Surrogate-model predictions

| Crystal | Space group | System | Functional | Result |
|---|---|---|---|---|
| monoclinic hafnium(IV) oxide | P2<sub>1</sub>/c | Nb at the Hf position complexed with F at the O position | surrogate HSE06 | pairing energy for F<sub>O</sub>[1-] + Nb<sub>Hf</sub>[1-] → (F<sub>O</sub>–Nb<sub>Hf</sub>)[2-] (positive = bound) 0.27 eV |
| 4H-carborundum | P6<sub>3</sub>mc | Y at the C position complexed with Be at the C position | estimated HSE06 | pairing energy for E<sub>F</sub> at midgap (positive = bound) 1.78 eV |
| wurtzite gallium mononitride | P6<sub>3</sub>mc | vanadium interstitial complexed with the N self-interstitial | ML-estimated HSE06 | pairing energy for E<sub>F</sub> at the VBM (positive = bound) -1.01 eV |